ML estimates for known or invented materials (not calculations)

| Compound | Symmetry | Functional | Remark | Result |
|---|---|---|---|---|
| CaCd$_2$ZnO$_4$ | #74 | ML-r2SCAN | - | bulk modulus B$_0$ 143 GPa |
| In0.625Ga0.375As/AlAs0.5Sb0.5 on InP(001) | - | ML-HSE06 + spin-orbit coupling | this method failed a lab check | CBO (second layer relative to the first layer) 1.0 eV |